Machine-learning estimates, not calculations

According to estimated HSE06, Cu on Ge's site next to interstitial H in quartz-type GeO2 (remark: shallow levels aren't counted) has a thermodynamic charge transition level (-1/-2) from the valence band of 3.23 eV.
According to ML-estimated HSE06, the first-neighbour pair formed by one Pd atom in place of a host Si atom and N on the C sublattice in 4H-SiC (remark: shallow levels aren't counted) has a transition level for 0/-1 relative to the VBM of 1.71 eV.
At the estimated HSE06 level, a Ta_Ga substitution beside substitutional tantalum on the gallium sublattice in β-Ga2O3 (remark: shallow levels aren't counted) shows a transition level above valence band (+3/+2) of 2.73 eV.
At the ML-predicted HSE06 level, a complex of O substituting for C and an extra, interstitial Li atom in C (Fd-3m) (remark: shallow levels aren't counted) shows a transition level above valence band (+1/0) of 2.13 eV.
At the surrogate HSE06 level, a Cr atom at an interstitial site beside a S atom occupying an O site in m-HfO2 (remark: shallow levels aren't counted) shows a location of ε(+2/+1) above the valence band edge of 2.88 eV.
At the ML-HSE06 level, the Mg_Si-C_i pair in α-quartz SiO2 (P3221) (remark: shallow levels aren't counted) shows a thermodynamic charge transition level (0/-1) from the valence band of 3.74 eV.
At the surrogate HSE06 level, Mg on the Zr sublattice adjacent to C at an interstitial site in monoclinic ZrO2 (P21/c) (remark: shallow levels aren't counted) shows a -1/-2 charge-state transition energy above the VBM of 3.7 eV.
According to ML-predicted HSE06, Mg replacing an Al atom paired with interstitial Cl in α-Al2O3 (remark: shallow levels aren't counted) has a position of the +1/0 level above the VBM of 0.89 eV.